Approximate values from a learned model for possibly hypothetical materials (not simulated directly).

formula, symmetry, method, predicted gap slope with log volume [eV]
La2Te2MoAs4P4, P212121, ML-DFT (r2SCAN), 0.31
monoclinic CaYIn3S7, "P2_1, #4", ML-DFT (r2SCAN), -1.45
monoclinic MnIn2Hf2S6, "C2/m, #12", ML-DFT (r2SCAN), 5.34
tetragonal BaLaCrO4, "I4mm, #107", ML-r2SCAN+U, 3.94
trigonal CaMgAsF, "P3_112, #151", ML-DFT (r2SCAN), -0.99
orthorhombic SrCaW2O8, "Pbcn, #60", ML-DFT (r2SCAN), -0.04
hexagonal ZnMnMo3O8, "P6_3mc, #186", ML-r2SCAN+U, 1.51
triclinic YNi3O2(SeO3)2Cl, "P1, #1", ML-DFT (r2SCAN), 0.41
monoclinic C16H6CoN10, "P2_1/c, #14", ML-r2SCAN+rVV10, 0.26
orthorhombic Sr5ZrTi6O19, "Pbam, #55", ML-DFT (r2SCAN), -2.55
cubic Li2ZnMn3O8, "P2_13, #198", ML-r2SCAN+U, -2.70
triclinic Sr16Fe12CoSO44, "P1, #1", ML-r2SCAN+U, 0.19